A fitted model's guesses for real and hypothetical materials (not calculations).

SrAlNiBRu2 (No. 166) | ML-r²SCAN | imaginary dielectric function ε_2 (interband only) at 0.5 eV 56
Zr4CAs2 (No. 139) | ML-r²SCAN+rVV10 | imaginary dielectric function ε_2 (interband only) at 0.5 eV 54
Nb3PdAl2C (P4/mmm) | ML-r²SCAN | imaginary dielectric function ε_2 (interband only) at 0.5 eV 49
Au9Pt2Mg (No. 141) | ML-r²SCAN | imaginary dielectric function ε_2 (interband only) at 0.5 eV 81
AlMo3Pd2 (No. 12) | ML-r²SCAN | imaginary dielectric function ε_2 (interband only) at 0.5 eV 82
SnLa5S4 (No. 166) | ML-r²SCAN | imaginary dielectric function ε_2 (interband only) at 0.5 eV 50
Sr3Sb3Zn2 (No. 62) | ML-r²SCAN | imaginary dielectric function ε_2 (interband only) at 0.5 eV 5
Re2La5C7 (No. 65) | ML-r²SCAN | imaginary dielectric function ε_2 (interband only) at 0.5 eV 19